Estimated by a model fitted to DFT

c-silicon, substitutional Ga impurity adjacent to interstitial vanadium; ML-predicted HSE06 hybrid DFT; pairing energy (isolated defects minus complex) for Fermi level at the valence band maximum: 1.1 eV
hexagonal La2O3, nearest-neighbor pair of a Li_i interstitial and As substituting for La; surrogate HSE06; binding energy (positive if they attract) (between neutral defects): 1.51 eV
β-Si3N4, Zr on Si's site next to interstitial Na; surrogate HSE06 (remark: shallow levels aren't counted); position of the -1/-3 level above the VBM: 5.7 eV
bulk 2H-MoS2, Cl_S substitution paired with a Na atom at an interstitial site; ML-estimated HSE06; binding energy associated with Cl_S(0) + Na_i(+1) → Cl_S–Na_i(+1): -0.04 eV
bixbyite Y2O3, nearest-neighbor pair of the Y vacancy and In in place of one Y atom; ML-predicted HSE06; energy gain upon In_Y(0) + v_Y(-3) → In_Y–v_Y(-3): 0.14 eV
bixbyite In2O3, In_O substitution paired with a Cl_i interstitial; ML-estimated HSE06 (remark: shallow levels aren't counted); location of ε(+1/0) above the valence band edge: 1.85 eV
NiSi (space group Pnma), Hf on the Si site paired with a Si vacancy, orthorhombic; estimated r2SCAN; long-range migration barrier: 1.87 eV
tetragonal SrTiO3, one La atom in place of a host Ti atom as a nearest neighbour of the Cu interstitial; ML-HSE06; neutral binding energy: 2.81 eV
sinoite (Si2N2O), Ga substituting for Si paired with Mg substituting for Si at nearest-neighbour distance; estimated HSE06; energy gain upon Ga_Si(0) + Mg_Si(+1) → Ga_Si–Mg_Si(+1): 0.79 eV
BAs (space group F-43m), 0 state of Ge_i, zinc-blende; ML-r2SCAN; hopping barrier for long-range diffusion: 1.35 eV
wurtzite AlN, Sc_Al-O_i complex; ML-HSE06; complex binding energy for total charge 0: 0.52 eV
ZnS, substitutional N on the S sublattice diffusing with a S vacancy with charge +3, zinc-blende; ML-r2SCAN; diffusion barrier: 1.72 eV
zinc-blende GaAs (space group F-43m), Cr_i-F_i pair; estimated HSE06; complex binding energy, Cr_i(0) + F_i(-1) → Cr_i–F_i(-1): 0.35 eV
ferroelectric orthorhombic HfO2, substitutional S on the O sublattice beside B substituting for Hf; ML-HSE06; binding energy for B_Hf(-1) + S_O(+4) → B_Hf–S_O(+3): 4.41 eV
zinc-blende GaP (space group F-43m), Si substituting for Ga adjacent to the F_P substitutional defect; ML-HSE06 (remark: shallow levels aren't counted); +3/+2 level, VBM-referenced: 0.48 eV
GaN (space group P63mc), interstitial manganese diffusion, wurtzite, charge +1; surrogate r2SCAN; migration barrier: 1.22 eV
α-quartz SiO2 (space group P3221), zirconium atom occupying a silicon site paired with a nitrogen atom at an interstitial site; ML-predicted HSE06; reaction energy gain for Zr_Si(0) + N_i(0) → Zr_Si–N_i(0): 0.42 eV
4H-SiC (space group P63mc), first-neighbour pair formed by Sn at a site normally held by Si and a single Mg atom replacing Si; surrogate HSE06; charge-conserving binding energy for Mg_Si(-2) + Sn_Si(0) → Mg_Si–Sn_Si(-2): -0.09 eV
anatase TiO2, F in interstitial configuration in charge state +1; ML-predicted r2SCAN; diffusion barrier: 1.64 eV
β-Ga2O3, Ti replacing a Ga atom paired with an extra, interstitial C atom; surrogate HSE06; fixed-charge binding energy (q = +2): -0.49 eV
rutile GeO2, vacancy-assisted I on O sites (with V_O) carrying total charge +3; ML-HSE06; energy barrier for diffusion (excluding formation): 3.07 eV
WSe2 (space group P63/mmc), interstitial As, q = 0, bulk 2H; ML-estimated HSE06; migration energy: 0.83 eV
B1 MgO, F-on-O substitution adjacent to the Na interstitial; surrogate HSE06; binding energy when E_F lies at the valence band's top: -0.45 eV
α-Al2O3, nearest-neighbor pair of Zr replacing an Al atom and substitutional Y on the Al sublattice; surrogate HSE06 (remark: shallow levels aren't counted); (0/-1) level measured from the valence band maximum: 6.99 eV
InGaZnO4 (space group P2/m), calcium at a zinc site paired with a nitrogen atom occupying an oxygen site, an ordered alloy; ML-HSE06 (remark: shallow levels aren't counted); position of the 0/-1 level above the VBM: 2.11 eV
Al, Cd_Al–V_Al complex, fcc; surrogate r2SCAN; energy barrier for diffusion (excluding formation): 0.77 eV
diamond-cubic Ge (space group Fd-3m), N_Ge-Se_Ge pair; surrogate HSE06; neutral-state association energy: 2.34 eV
h-BN, 1NN complex of substitutional Al on the B site with the Cl_i defect; surrogate HSE06; defect-pair binding energy for Al_B(0) + Cl_i(-1) → Al_B–Cl_i(-1): 1.25 eV
monoclinic ZrO2 (space group P21/c), Ga on Zr's site next to interstitial Fe; estimated HSE06; binding energy (positive if they attract) (Ga_Zr(-1) + Fe_i(-2) → Ga_Zr–Fe_i(-3)): 0.53 eV
HfZrO4 (space group Pc), Sc at a Hf site next to a Li_i interstitial, an ordered alloy; ML-HSE06 (remark: shallow levels aren't counted); +1/0 level below the conduction band minimum: 5.05 eV
ZnO, interstitial Ti [+1], wurtzite; surrogate r2SCAN; activation energy for migration: 1.03 eV
CuAu-I ordered InGaAs2 (space group P-4m2), nearest-neighbour configuration of one Fe atom in place of a host Ga atom and one Te atom in place of a host As atom, an ordered alloy; estimated HSE06; energy lowering upon pairing, Fe_Ga(-1) + Te_As(+1) → Fe_Ga–Te_As(0): 0.54 eV